Compound, Functional, Remark, Result
4H-SiC covered by a-Be₀.₅Lu₀.₅O₀.₇₆N₀.₃₃, ML-r2SCAN with hybrid band edges, a learned potential made the glass; this method failed a lab check, conduction band lineup (Be₀.₅Lu₀.₅O₀.₇₆N₀.₃₃ measured from 4H-SiC) 0.37 eV
amorphous SnO2 on InP, "ML-r2SCAN with hybrid band edges, after melting in r2SCAN", this method failed a lab check, conduction band lineup (SnO₂ measured from InP) -0.69 eV
single-layer WS₂ covered by a-Hf₀.₉Y₀.₁O₁.₉₅, ML-r2SCAN with hybrid band edges, a learned potential made the glass; this method failed a lab check, conduction band lineup (Hf₀.₉Y₀.₁O₁.₉₅ measured from WS₂) 2.05 eV
GaN covered by a-Sc₀.₆La₀.₄O₁.₅, ML-r2SCAN with hybrid band edges, a learned potential made the glass; this method failed a lab check, conduction band lineup (Sc₀.₆La₀.₄O₁.₅ measured from GaN) 1.74 eV